Estimated by a model fitted to DFT

ML-r²SCAN+rVV10 predicts that Cu(111) [Fm-3m]/Zr3AlN(010) [Cmcm] has a work of separation per unit area of 3.69 J/m^2.
ML-r²SCAN+rVV10 predicts that LaPb3(110) [Pm-3m]/TiS3(001) [P21/m] (remark: this method failed a lab check: work of separation) has a work of separation per unit area of 1.16 J/m^2.
ML-r²SCAN+rVV10 predicts that P63/m Si3N4(0001) on P-3m1 Er2O2Se(0001) has a work of separation per unit area of 3.31 J/m^2.
ML-r²SCAN+rVV10 gives Nb2Se(100) [C2/m]/Ge(110) [Fd-3m] (remark: this method failed a lab check: work of separation) a work of separation per unit area of 1.65 J/m^2.
ML-r²SCAN+rVV10 predicts that WN(0001) [P-6m2]/MgF2(100) [P42/mnm] (remark: this method failed a lab check: work of separation) has a work of separation per unit area of 0.64 J/m^2.
ML-r²SCAN+rVV10 gives CoSi2(110) [Fm-3m]/AlNbO4(110) [C2/m] (remark: this method failed a lab check: work of separation) a work of separation per unit area of 1.32 J/m^2.
ML-r²SCAN+rVV10 predicts that Ir2Si(010) [Pnma]/FeCo(110) [Pm-3m] has a work of separation per unit area of 4.44 J/m^2.
ML-r²SCAN+rVV10 gives Ir3Si(001) [I4/mcm]/CaMg2As2(0001) [P-3m1] (remark: this method failed a lab check: work of separation) a work of separation per unit area of 2.17 J/m^2.
ML-r²SCAN+rVV10 predicts that Lu(10-10) [P63/mmc]/YAg(111) [Pm-3m] has a work of separation per unit area of 2.34 J/m^2.
ML-r²SCAN+rVV10 predicts that Co2Si(100) [Pnma]/PdGa(110) [P213] has a work of separation per unit area of 3.71 J/m^2.
ML-r²SCAN+rVV10 predicts that YbPd(111) [Pm-3m]/Au(110) [Fm-3m] has a work of separation per unit area of 2.92 J/m^2.
ML-r²SCAN+rVV10 predicts that Fm-3m Rh2P(100) on Pnma GdScO3(001) (remark: this method failed a lab check: work of separation) has a work of separation per unit area of 2.22 J/m^2.
ML-r²SCAN+rVV10 predicts that PaAs2(001) [P4/nmm]/PbTiO3(100) [Pm-3m] (remark: this method failed a lab check: work of separation) has a work of separation per unit area of 1.28 J/m^2.
ML-r²SCAN+rVV10 gives Ti5Si4(101) [P41212]/YB2(10-11) [P6/mmm] a work of separation per unit area of 2.88 J/m^2.
ML-r²SCAN+rVV10 gives I41md TaAs(001) on Pnma Co2Si(001) a work of separation per unit area of 4.59 J/m^2.
ML-r²SCAN+rVV10 gives Cr3C(010) [Pnma]/ErMg(111) [Pm-3m] a work of separation per unit area of 3.81 J/m^2.